Estimated by a model fitted to DFT

ML-HSE06 predicts that the nearest-neighbour pair of P on the C sublattice and Ag at a site normally held by Si in 4H-SiC (remark: shallow levels aren't counted) has a thermodynamic charge transition level (0/-1) from the valence band of 1.23 eV.
ML-estimated HSE06 predicts that the 1NN complex of N substituting for O with Hf at a site normally held by O in ferroelectric orthorhombic HfO2 has a complex binding energy, Hf_O(+6) + N_O(-1) → Hf_O–N_O(+5) of 2.25 eV.